Estimates, from a fitted model

Each compound, then its ML-estimated volume per atom [Å³]
Dy2 Ge1 O4 Se1 | 14.7
Sr7B12Ir12 | 15.7
magnesium nickel boride (Mg3Ni12B4) (I-43d, no. 220) | 10.7
Ba2Pr2Sr2Ti2O11 | 14.8
europium aluminum boride (EuAl12B6) | 13.6
C4SnH8Br4 | 16.2
Ag1 Ga3 Sb2 Se2 | 26
Sn0.75Zr0.25GeO4 | 10.8
cadmium iron fluoride (CdFe2F8) | 13.4
cesium dysprosium cadmium sulfide (CsDyCdS3) | 28
SmZn4Si8 | 17.3
Na6Te6Mo5O33 | 13.3
cesium zinc iodide (Cs3ZnI5) (I4/mcm, no. 140) | 47
As2 Ba1 Ga2 O7 | 16.6
EuBI5 | 39
Ga2 Pb2 Se9 Si2 | 26
Ba2 Cu7 O24 P6 (P-1, no. 2) | 12.0
intermetallic TiAl2SnPd2 | 16.9
LiEu2CN2Cl3 | 19.4
thallium tin selenide (Tl8SnSe6) | 29
gadolinium tantalum oxide (GdTa5O14) | 12.3
iron oxide (Fe2O) | 11.0
Ba0.92Sr0.08SnF4O0.08 | 17.3
intermetallic LiMg2 | 22
neodymium aluminum phosphide (NdAlP) | 22
Cl1 F5 K2 Se1 | 18.9
BaAsGe6·3H2O | 16.5
I3 K1 Se8 Sr6 | 32
Cu1 F2 O6 Te2 | 13.7
F12 H2 O1 Zr3 | 11.7
HfS1.8Te0.2 | 24
P2 Pt3 S8 | 23